Surrogate-model predictions

Li2Te(110) with a ScRh3(110) overlayer
functional: ML-estimated r²SCAN+rVV10
remark: this method failed a lab check: work of separation
work of separation: 1.54 J/m²

SrTl(111) with an YZn(111) overlayer
functional: ML-estimated r²SCAN+rVV10
work of separation: 1.76 J/m²

PdS2(001) with a BaMoO4(001) overlayer
functional: ML-estimated r²SCAN+rVV10
work of separation: 0.47 J/m²

V2C(010) with a Bi(0001) overlayer
functional: ML-estimated r²SCAN+rVV10
work of separation: 1.9 J/m²

Li2PdO2(001) with a LaRu2(111) overlayer
functional: ML-estimated r²SCAN+rVV10
remark: this method failed a lab check: work of separation
work of separation: 1.47 J/m²

Cu3VSe4(110) with a ZnSnF6(01-12) overlayer
functional: ML-estimated r²SCAN+rVV10
work of separation: 0.45 J/m²

RbDyS2(10-14) with a MgAu(111) overlayer
functional: ML-estimated r²SCAN+rVV10
remark: this method failed a lab check: work of separation
work of separation: 1.04 J/m²

AlSb(100) with a KF(100) overlayer
functional: ML-estimated r²SCAN+rVV10
work of separation: 0.51 J/m²